Estimates for ideal, clean interfaces

Calculations on an orthorhombic W2C (010)/hexagonal GaS (0001) junction with surrogate r2SCAN+rVV10 (remark: this method failed a lab check: work of separation) yield a work of separation of 1.19 J/m².

With surrogate r2SCAN+rVV10, we obtain for a hexagonal TlInS2 (10-10)/rhombohedral Bi2Te2Se (0001) junction a work of separation of 0.22 J/m².

With surrogate r2SCAN+rVV10, we obtain for an orthorhombic BeSiN2 (010)/cubic CsCl (110) junction a work of separation of 0.51 J/m².

Calculations on a hexagonal ScTe (10-10)/CaFe2O4-type SrY2O4 (100) junction with surrogate r2SCAN+rVV10 (remark: this method failed a lab check: work of separation) yield a work of separation of 0.47 J/m².